Predictions of a model fitted to DFT (not simulated directly)

With ML-DD-RSH-CAM, we obtain for a H interstitial defect (H_i) in HgS (P42/m, No. 84) (remark: further charges may be stable) a transition level below conduction band (+1/0) of 0.1 eV.